These calculated values have been blurred a little, so none is exact.

Checked the approximate r2SCAN+rVV10 unrelaxed work of separation for monolayer TiS3 on W(110) (remark: the sheet didn't stay whole) and got 5.72 J/m².
Method: approximate r²SCAN; property: free energy of segregation to grain boundaries; structure: platinum in copper at 500 K; value: -0.29 eV.
The value we adopt for the approximate r²SCAN energy relative to the main interface site (in place of Ge, in the second atomic layer of Ge) of Pb substituting for Ge or Si at the Ge/Si(110) heterointerface (1.59 × 10¹⁴ atoms per square centimeter) is 0.0 eV.
The short answer is that the approximate PBE0 transition level above valence band (+1/-1) for a nearest-neighbor Cuᵢ–Zr_Hf pair in baddeleyite-type HfO₂ is 4.29 eV.
The value we adopt for the approximate r²SCAN migration barrier (within the (0 0 1) plane) of Au hopping between interstitial positions in wurtzite GaN (+1 charge state) is 1.54 eV.
This section concerns a nearest-neighbor Mg_Al–Ca_La pair in rhombohedral perovskite AlLaO₃, whose binding energy (positive if they attract) (between neutral defects) in approximate HSE06 is about 0.40 eV.
Approximate r²SCAN puts the energy relative to the main interface site (in place of Ge, in the first atomic layer of Ge) for Bi in place of Ge at the interface of GaAs on Ge(001) (1.55×10¹⁴ per cm²) at about 0.0 eV.
